ML estimates for possibly hypothetical materials (not simulated directly):

Crystal	Space group	Functional	Incompressibility [GPa]
AuNi3La2Si4	P-4m2	ML-r2SCAN	130